ML estimates for possibly hypothetical materials (not first-principles results).

Ca4P2O (space group Cmce) by ML-r²SCAN+rVV10 => zero-point energy 40.1 meV atom⁻¹
Sc₄NbCo₇Ge₃ (space group P2₁/c, monoclinic) by ML-r2SCAN meta-GGA => zero-point energy 36.9 meV atom⁻¹
C₈H₈Cl₂VN₄ (space group I4₁22, tetragonal) by ML-r²SCAN+rVV10 => zero-point energy 194 meV atom⁻¹
Cu2Al2Te3O (space group C2) by ML-r²SCAN+rVV10 => zero-point energy 37.4 meV atom⁻¹
Sr4In6O13 (space group Iba2) by ML-r2SCAN meta-GGA => zero-point energy 52.4 meV atom⁻¹
LiHoO2 (space group P21/c) by ML-r2SCAN meta-GGA => zero-point energy 62.7 meV atom⁻¹
LiYV2O6 (space group P4mm) by ML-r2SCAN meta-GGA => zero-point energy 70.8 meV atom⁻¹
InCrTe₃ (space group Pnma, orthorhombic) by ML-r²SCAN+rVV10 => zero-point energy 23.4 meV atom⁻¹
MgY₂F₈ (space group C2/m, monoclinic) by ML-r2SCAN meta-GGA => zero-point energy 53.3 meV atom⁻¹
MgBa3O4 (space group Pmn21) by ML-r2SCAN meta-GGA => zero-point energy 42.8 meV atom⁻¹
Ca₂Ag₂HfTe₅ (space group C2/m, monoclinic) by ML-r2SCAN meta-GGA => zero-point energy 18.7 meV atom⁻¹
LiEuV₄O₁₂ (space group C2/c, monoclinic) by ML-r2SCAN meta-GGA => zero-point energy 74.5 meV atom⁻¹
SrPdPtO₆ (space group P312, trigonal) by ML-r2SCAN meta-GGA => zero-point energy 66.4 meV atom⁻¹
Sr7CaTi2N8 (space group Pca21) by ML-r2SCAN meta-GGA => zero-point energy 51.6 meV atom⁻¹
Sc4Ce3O12 (space group P-1) by ML-r2SCAN meta-GGA => zero-point energy 60.9 meV atom⁻¹
ordered Ba₀.₅Sr₀.₅V₂SiO₈ (space group P3̄, trigonal) by ML-r2SCAN meta-GGA => zero-point energy 81 meV atom⁻¹